Estimated by a model fitted to DFT

ML-predicted r2SCAN+rVV10 run on Ga(010) on BN(110) (zinc blende structure) (remark: this method failed its lab check) finished: work of separation = 0.76 J/m²
ML-predicted r2SCAN+rVV10 run on hexagonal YSi2 (10-11)/cubic RbI (100) junction (remark: this method failed a lab check: work of separation) finished: work of separation = 0.38 J/m²
ML-predicted r2SCAN+rVV10 run on interface between V (110) and wurtzite-type GaN (11−20) (remark: this method failed its lab check) finished: work of separation = 3.43 J/m²
ML-predicted r2SCAN+rVV10 run on P63/mmc Co(10-10) on P3221 SiO2(10-10) (remark: this method failed a lab check: work of separation) finished: work of separation = 2.59 J/m²